Machine-learning estimates for real and hypothetical materials (not first-principles results).

Q: What does ML-r²SCAN give for the (001) surface plane of Ca1 Li2 O2 (P4₂/nmc, No. 137)?
A: The ionization potential (IP) is 3.8 eV.

Task: estimate the ML-r²SCAN result for the (311̄) surface plane of Al1 La3 O9 Sc2 (C2, No. 5).
Answer: ionization potential (IP) 5.9 eV

Task: estimate the ML-r²SCAN result for the (100) surface plane of Ag2 Ba1 Se2 (I4₁/amd, No. 141).
Answer: ionization potential (IP) 5.0 eV

Q: What does ML-r²SCAN give for the (100) surface plane of Ge7 Mg1 Sc16 Te32 (P4̄3m, No. 215)?
A: The ionization potential (IP) is 4.8 eV.

Q: What does ML-r²SCAN give for the (0001) surface plane of Ca1 Hf1 O6 W1 (P312, No. 149)?
A: The ionization potential (IP) is 6.0 eV.

Q: What does ML-r2SCAN+U give for the (010) surface of RbCuO2 (Pmmm)?
A: The ionization potential (IP) is 2.7 eV.

Q: What does ML-r²SCAN give for the (110) surface of LiAlGeO4 (P4122)?
A: The ionization potential (IP) is 6.6 eV.

Task: estimate the ML-r2SCAN+rVV10 result for the (110) surface plane of O6 Si1 Sr2 Ti1 (Fm3̄m, No. 225).
Answer: ionization potential (IP) 6.5 eV

Q: What does ML-r²SCAN give for the (111̄) surface plane of C2 Fr1 O6 Sc1 (C2/c, No. 15)?
A: The ionization potential (IP) is 6.1 eV.

Q: What does ML-r2SCAN+rVV10 give for the (331) surface plane of Ca1 Cs2 I6 Sr1 (Fm3̄m, No. 225)?
A: The ionization potential (IP) is 6.0 eV.

Task: estimate the ML-r²SCAN result for the (11-23) surface of CsGaSe2 (R-3m).
Answer: ionization potential (IP) 4.6 eV

Task: estimate the ML-r²SCAN result for the (011) surface plane of In1 P1 Pt2 Se2 (P2₁2₁2₁, No. 19).
Answer: ionization potential (IP) 5.2 eV